Calculated results with some random noise added

Within approximate HSE06, a defect pair of Ge replacing Si and O in an interstitial position in 4H-carborundum is found to have an E_bind (neutral defects, > 0 is attractive) of -0.09 eV. Within approximate HSE06, a defect pair of C replacing Si and Mg replacing Si in low quartz (silicon(IV) oxide) (remark: C_Si–Mg_Si can rearrange into a lower defect) is found to have an E_bind (Fermi level in the middle of the gap, > 0 is attractive) of 1.06 eV. Within approximate HSE06, Ba on Hf's site next to interstitial Cu in monoclinic HfO2 (P21/c) (remark: the host may rearrange around Ba_Hf(0)) is found to have an E_bind (neutral defects, > 0 is attractive) of 4.77 eV.